Cs7KCo4AgSe9 [P-1, #2] by ML-HSE06 -> predicted energy gap 1.76 eV
non-crystalline Sr0.73Ge0.27O0.862N0.272 by an ML model of a learned potential -> specific mass 4.31 g/cm^3